# Properties predicted by machine learning for real and hypothetical materials (not simulated directly)

Crystal & Functional & Remark & Unrelaxed W_sep [J/m2] \\
\hline
Ru3Al on amorphous ZrO2 & ML-r2SCAN meta-GGA & a learned potential made the glass & 2.34 \\
Tl3Hf electrode on a-Al2O3 & ML-r2SCAN meta-GGA & a learned potential made the glass & 0.59 \\
IrCr electrode on a-HfO2 & ML-r2SCAN meta-GGA & a learned potential made the glass & 2.75 \\
crystalline In3Ru on amorphous HfO2 & ML-r2SCAN meta-GGA & a learned potential made the glass & 0.57 \\